At room temperature, Cs3NaSn3Se8 has an ML-estimated band-gap energy of 2.49 eV. In what follows, the ML-estimated volume per atom of Sr2CuGe2O6Br2 is taken as 17.49 Å³.